OsSb2(110)/Ag2BaSnS4(010) was studied in ML-r2SCAN+rVV10 with HSE06 band edges, where its valence offset (film less substrate) equals -0.34 eV.